Machine-learning estimates, not calculations

Crystal; Method; Remark; Result
Mg(10-10) (P63/mmc)/ZrPtGe(001) (Pnma) interface; ML-predicted r²SCAN+rVV10; -; work of separation per unit area 2.8 J/m2
VP(10-10) (P63/mmc)/LaGa2(0001) (P6/mmm) interface; ML-predicted r²SCAN+rVV10; -; work of separation per unit area 2.3 J/m2
Fm-3m Au(100) on Fm-3m CaTe(100); ML-predicted r²SCAN+rVV10; this method failed a lab check: work of separation; work of separation per unit area 1.1 J/m2
P6422 TaSi2(10-11) on P63/mmc Tm(0001); ML-predicted r²SCAN+rVV10; -; work of separation per unit area 3.5 J/m2
CaI2(0001) (P-3m1)/K2S(111) (Fm-3m) interface; ML-predicted r²SCAN+rVV10; -; work of separation per unit area 0.1 J/m2
TiN(100) (Fm-3m)/Ho(0001) (P63/mmc) interface; ML-predicted r²SCAN+rVV10; -; work of separation per unit area 2.5 J/m2
Ba3SnO(100) (Pm-3m)/NbP(001) (I41md) interface; ML-predicted r²SCAN+rVV10; -; work of separation per unit area 2.1 J/m2
Pd(111) (Fm-3m)/Zr5Te4(110) (I4/m) interface; ML-predicted r²SCAN+rVV10; -; work of separation per unit area 2.5 J/m2
Cmcm CaTi2O4(010) on Cmc21 MoP2(010); ML-predicted r²SCAN+rVV10; -; work of separation per unit area 1.9 J/m2
P4/mmm TiAl(101) on Pnma Co2Si(001); ML-predicted r²SCAN+rVV10; -; work of separation per unit area 4.2 J/m2
Pmmn Cu3Al(100) on Pm-3m FeNi3(111); ML-predicted r²SCAN+rVV10; -; work of separation per unit area 4.3 J/m2
Cu3Au(111)/MoN-terminated MoN(11−20) (δ-MoN structure); ML-predicted r²SCAN+rVV10; this method has passed no lab check, and failed one on pairs that react; interface separation energy 2.8 J/m2
Fm-3m TbTe(100) on C2/m BiSe2(10-1); ML-predicted r²SCAN+rVV10; this method failed a lab check: work of separation; work of separation per unit area 1.2 J/m2
KDyS2(10-14) (R-3m)/GeTe(100) (Fm-3m) interface; ML-predicted r²SCAN+rVV10; -; work of separation per unit area 0.7 J/m2
NbN(100) (Fm-3m)/NbIr(101) (P4/mmm) interface; ML-predicted r²SCAN+rVV10; -; work of separation per unit area 3 J/m2
Cr3C(001) (Pnma)/Tl(10-11) (P63/mmc) interface; ML-predicted r²SCAN+rVV10; -; work of separation per unit area 2 J/m2